Output of a DFT surrogate for real and hypothetical materials (not simulated directly)

## Li(110) on Mg-ended KMgF3(001) (cubic perovskite structure)
ML-r²SCAN+rVV10 results
remark: this method failed a lab check
reversible work per unit area to separate the interface into two free surfaces: 0.51 J m⁻²

## Mg-Fe-Pd-Au compound Mg5FePd7Au [P-3m1, #164]
ML-r2SCAN results
bulk resistivity at room temperature: 10.4 uOhm cm

## CaZn(SeO4)2 [Cc]
ML-r2SCAN results
me*: 0.52 mₑ

## Ti3Sn on top of amorphous ZrO2
ML-r2SCAN results
remark: a learned potential made the glass; this method failed a lab check
effective work function of the metal on the dielectric: 3.79 eV

## barium gadolinium cadmium sulfide Ba4Gd2Cd3S10 [Cmc2_1, #36], S on the Cd site (S_Cd), growth conditions giving the lowest defect formation energy
ML-r²SCAN+rVV10 with HSE06 band edges results
remark: further charges may be stable
formation energy for EF in the middle of the band gap: 1.17 eV

## Gd3Ac5 [Cmcm]
ML-r2SCAN results
compression modulus: 24.7 GPa

## Sc5IrBa4 [Pma2]
ML-r2SCAN results
G: 10.2 GPa

## Cu3Mg2SbO6 [R-3c, #167]
ML-HSE06 results
high-frequency relative permittivity: 4.25

## NiAl contact on CdS(000-1)
ML-r²SCAN with HSE06 band edges results
remark: this method failed a lab check
Schottky barrier to the conduction band: 0.29 eV

## Ti-Zn-In compound Ti4ZnIn3 [R-3m, #166], (01-18) face
ML-r2SCAN results
electron work function: 4.27 eV

## La21Sc7C4N32 [P-1, #2]
ML-r2SCAN results
formation energy from the elements: -1.46 eV atom⁻¹

## ZrSi2N4 [R-3, #148]
ML-r2SCAN results
remark: without LO-TO splitting
highest phonon wavenumber at q = 0 (without LO–TO splitting): 1037 cm⁻¹

## Ag7AsSe2S4 [P213]
ML-r2SCAN results
G: 12.3 GPa

## ZrSnGeO6(12-30) surface [P-6, #174]
ML-r²SCAN+U results
E_vac − E_VBM: 7.35 eV

## WSSe homobilayer
ML-r²SCAN+rVV10 results
remark: this method failed a lab check
energy per unit area required to separate the layers: 0.353 J m⁻²

## calcium rhodium platinum telluride Ca4RhPtTe2 [P2/m, #10]
ML-r²SCAN+rVV10 results
compression modulus: 49.7 GPa